# Estimates from a network trained on simulations

[ML-r²SCAN+rVV10] hexagonal CdS(11-20) with a RbLaS2(0001) overlayer (remark: this method failed a lab check): work of interfacial separation = 0.18 J/m²
[ML-r²SCAN+rVV10] GaAs(110) with a Nb3Au(111) overlayer (remark: this method failed a lab check): work of interfacial separation = 2.71 J/m²
[ML-r²SCAN+rVV10] CaMg2As2(10-11) with a MgSiN2(010) overlayer (remark: this method failed a lab check): work of interfacial separation = 1.07 J/m²
[ML-r²SCAN+rVV10] AlN(10-10) with a VFeSb(100) overlayer (remark: this method failed a lab check): work of interfacial separation = 2.05 J/m²